ML-HSE06 + spin-orbit coupling gives GaSb/In0.6875Al0.3125As0.875Sb0.125 on AlAs0.375Sb0.625(110) (remark: this method failed a lab check) a hole barrier from the first layer into the second of 0.76 eV.
ML-HSE06 + spin-orbit coupling predicts that Al0.3125Ga0.6875As0.5625P0.4375/Al0.9375Ga0.0625As on GaAs(001) (remark: this method failed a lab check) has a hole barrier from the first layer into the second of 0.23 eV.